Estimates for ideal, clean interfaces

Within ML-r2SCAN+rVV10, P2/c ScTaO4(010) on P-31m SrSb2O6(11-20) is found to have a work of interfacial separation of 2 J m⁻².
Within ML-r2SCAN+rVV10, ZrAl$_{3}$ (101) (I4/mmm) covered by MgB$_{2}$ (10$\bar{1}$1) (P6/mmm) is found to have a work of interfacial separation of 2.6 J m⁻².
AlAs (100) (F$\bar{4}$3m) covered by Sr$_{3}$Ti$_{2}$O$_{7}$ (001) (I4/mmm) was studied in ML-r2SCAN+rVV10, where its work of interfacial separation equals 1.6 J m⁻².
Within ML-r2SCAN+rVV10, Os (10$\bar{1}$1) (P6$_{3}$/mmc) covered by Be (0001) (P6$_{3}$/mmc) is found to have a work of interfacial separation of 5.3 J m⁻².